Sr₁₀Zn₂InO₇ in Cmcm, orthorhombic
functional: ML-r2SCAN
shear modulus: 35.1 GPa

Ba₃CoN₂F in P4/mmm, tetragonal
functional: ML-r2SCAN
shear modulus: 28.1 GPa

SrFeRuO₆ in P312, trigonal
functional: ML-r²SCAN+U
shear modulus: 45.1 GPa

MgNi₁₅Si₈O₃₂ in C2/m, monoclinic
functional: ML-r²SCAN+U
shear modulus: 113 GPa

Y2Zr6Si9 in P-31m
functional: ML-r2SCAN
shear modulus: 78 GPa

BiTa₇O₁₉ in P6̄c2, hexagonal
functional: ML-r²SCAN+rVV10
shear modulus: 45.8 GPa

Mg₄ZnCu₄Ge₅ in Pnma, orthorhombic
functional: ML-r2SCAN
shear modulus: 36.2 GPa

Nd₃HgHf₃SbO₁₄ in P3₁21, trigonal
functional: ML-r2SCAN
shear modulus: 77 GPa

VMnIr8 in Pm-3m
functional: ML-r2SCAN
shear modulus: 207 GPa

Ti₂W₂B₄C₃ in R3̄m, rhombohedral
functional: ML-r2SCAN
shear modulus: 243 GPa

Hf₂Pd₉Au₄ in C2/m, monoclinic
functional: ML-r2SCAN
shear modulus: 60 GPa

Bi₂Se₂S in Cc, monoclinic
functional: ML-r²SCAN+rVV10
shear modulus: 16.9 GPa

AlZn₅Sn₂Pt₄ in Cmmm, orthorhombic
functional: ML-r2SCAN
shear modulus: 45.0 GPa

Ba₂SiMo₄O₁₄ in I222, orthorhombic
functional: ML-r2SCAN
shear modulus: 43.3 GPa

double perovskite Sr₂HoTaO₆
functional: ML-r2SCAN
shear modulus: 83 GPa

Hg₃ScMnO₆ in R3̄c, rhombohedral
functional: ML-r2SCAN
shear modulus: 31.6 GPa

LaAsO₄ in P2₁/c, monoclinic
functional: ML-r2SCAN
shear modulus: 47.3 GPa

ZrOs₃B₂ in P6/mmm, hexagonal
functional: ML-r2SCAN
shear modulus: 152 GPa

Zr₇Cr₈ in C222₁, orthorhombic
functional: ML-r2SCAN
shear modulus: 37.2 GPa

VNiRh₂ in R3̄m, rhombohedral
functional: ML-PBEsol
shear modulus: 130 GPa

Zr8In4N5 in P-6m2
functional: ML-r2SCAN
shear modulus: 86 GPa

Hf₂Ag₃ in P4/nmm, tetragonal
functional: ML-r2SCAN
shear modulus: 50 GPa

HfTa10Nb3B7 in P3
functional: ML-r2SCAN
shear modulus: 155 GPa

MnCrVF₆ in P3̄1c, trigonal
functional: ML-r²SCAN+U
shear modulus: 30.2 GPa

BaAlS₃ in P1, triclinic
functional: ML-r²SCAN+rVV10
shear modulus: 14.4 GPa

Gd₃CaO₆ in P1̄, triclinic
functional: ML-r²SCAN+U+rVV10
shear modulus: 47.1 GPa

Sr6Y2ON in Fm-3m
functional: ML-r2SCAN
shear modulus: 20.6 GPa

Zn6NiPd in P63/mmc
functional: ML-r2SCAN
shear modulus: 41.8 GPa

BaScUTeO7 in P21/c
functional: ML-r²SCAN+rVV10
shear modulus: 40.4 GPa

TlYSe2 in I-4
functional: ML-r2SCAN
shear modulus: 17.1 GPa

Ce₃VNi₂Sn₆Ge₃ in P4mm, tetragonal
functional: ML-r2SCAN
shear modulus: 44.5 GPa

Ra₇Cu₁₆AlO₁₆ in I4̄2m, tetragonal
functional: ML-PBEsol
shear modulus: 19.1 GPa